ML-r2SCAN+rVV10 with HSE06 band edges gives a trigonal Nd₂O₂Se (0001)/cubic BaSnO₃ (100) stack (remark: 4f levels left out) a valence offset (film less substrate) of 2.08 eV.
ML-r2SCAN+rVV10 with HSE06 band edges predicts that a monoclinic InNbO₄ (110)/tetragonal CuGaSe₂ (101) stack, coincidence cell 2 has a valence offset (film less substrate) of -3.02 eV.
ML-r2SCAN+rVV10 with HSE06 band edges gives a cubic C (110)/tetragonal BaTiO₃ (110) stack a valence offset (film less substrate) of 1.79 eV.
ML-r2SCAN+rVV10 with HSE06 band edges predicts that Pm-3m SrTiO3(100) on R3c LiTaO3(11-20) has a valence offset (film less substrate) of 0.98 eV.
ML-r2SCAN+rVV10 with HSE06 band edges predicts that Pnma LaFeO3(100) on P63/mmc MoSe2(0001) has a valence offset (film less substrate) of -1.26 eV.
ML-r2SCAN+rVV10 with HSE06 band edges gives F-43m ZnS(110) on R-3c Ga2O3(10-11) a valence offset (film less substrate) of 2.23 eV.
ML-r2SCAN+rVV10 with HSE06 band edges predicts that a cubic PrN (100)/monoclinic Zn₂V₂O₇ (110) stack (remark: 4f levels left out) has a valence offset (film less substrate) of 2.85 eV.
ML-r2SCAN+rVV10 with HSE06 band edges predicts that a cubic GeTe (100)/cubic BaSnO₃ (110) stack has a valence offset (film less substrate) of 3.22 eV.
ML-r2SCAN+rVV10 with HSE06 band edges predicts that a cubic CdTe (100)/tetragonal CuGaSe₂ (103) stack has a valence offset (film less substrate) of -0.10 eV.
ML-r2SCAN+rVV10 with HSE06 band edges predicts that a tetragonal MgGeAs₂ (001)/orthorhombic Pb₂OClF (001) stack, coincidence cell 2 has a valence offset (film less substrate) of 2.11 eV.
ML-r2SCAN+rVV10 with HSE06 band edges gives R-3c RhF3(10-14) on P21/c Ba3As14(010) a valence offset (film less substrate) of -1.03 eV.
ML-r2SCAN+rVV10 with HSE06 band edges predicts that P4/nmm SnO(001) on P4mm BaTiO3(110) has a valence offset (film less substrate) of 2.82 eV.